Machine-learning estimates (not simulated directly):

ML-DFT-r2SCAN run on Al alloyed with Hg (T = 850 K) finished: segregation free energy at grain boundaries (ΔF_seg) = -0.42 eV
ML-DFT-r2SCAN run on Ta alloyed with Mg (T = 450 K) finished: segregation free energy at grain boundaries (ΔF_seg) = -0.65 eV
ML-DFT-r2SCAN run on W alloyed with Sn (T = 850 K) finished: segregation free energy at grain boundaries (ΔF_seg) = -1.52 eV
ML-DFT-r2SCAN run on Ti alloyed with Sb (T = 500 K) finished: segregation free energy at grain boundaries (ΔF_seg) = -0.32 eV
ML-DFT-r2SCAN run on W alloyed with Mn (T = 900 K) finished: segregation free energy at grain boundaries (ΔF_seg) = -0.62 eV
ML-DFT-r2SCAN run on Pt alloyed with K (T = 850 K) finished: segregation free energy at grain boundaries (ΔF_seg) = -1.24 eV
ML-DFT-r2SCAN run on Tl in Rh at 550 K finished: segregation free energy at grain boundaries (ΔF_seg) = -0.82 eV
ML-DFT-r2SCAN run on W alloyed with B (T = 750 K) finished: segregation free energy at grain boundaries (ΔF_seg) = -3.41 eV
ML-DFT-r2SCAN run on Co alloyed with N (T = 400 K) finished: segregation free energy at grain boundaries (ΔF_seg) = -0.70 eV
ML-DFT-r2SCAN run on Al alloyed with Zr (T = 600 K) finished: segregation free energy at grain boundaries (ΔF_seg) = -0.44 eV
ML-DFT-r2SCAN run on Se in Cu at 600 K finished: segregation free energy at grain boundaries (ΔF_seg) = -0.81 eV
ML-DFT-r2SCAN run on Se in Al at 800 K finished: segregation free energy at grain boundaries (ΔF_seg) = -0.87 eV
ML-DFT-r2SCAN run on Ni alloyed with Ir (T = 700 K) finished: segregation free energy at grain boundaries (ΔF_seg) = -0.21 eV
ML-DFT-r2SCAN run on Te in Pt at 750 K finished: segregation free energy at grain boundaries (ΔF_seg) = -0.72 eV
ML-DFT-r2SCAN run on Hg in Cu at 500 K finished: segregation free energy at grain boundaries (ΔF_seg) = -0.54 eV
ML-DFT-r2SCAN run on Tl in Cu at 900 K finished: segregation free energy at grain boundaries (ΔF_seg) = -0.72 eV